Crystal & Symmetry & Theory & Stiffness matrix element C13 [GPa] \\
\hline
TiNb12Ga2S20 & P4/nmm & ML-r²SCAN & 45 \\
Li2BeGeS4 & I-42m & ML-r²SCAN & 39 \\
CrPd4Au & C2/m & ML-r²SCAN & 122 \\
AgY(SO4)2 & P-1 & ML-r²SCAN & 44 \\